crystal	space group	functional	result
BaNiIrP2	I-4m2	ML-r²SCAN	unscreened plasma energy of free electrons 4.27 eV
NaCl(100) (Fm-3m) with a K2SnCl6(110) (Fm-3m) overlayer	-	ML-r2SCAN+rVV10	interface dipole 0.01 eV
Sr2RhPdBi4	Amm2	ML-r2SCAN+rVV10	sunlight absorbed by an opaque piece 44.8 %
Zn2SiO4	I-42d	ML-r²SCAN	reflectance below the gap 0.079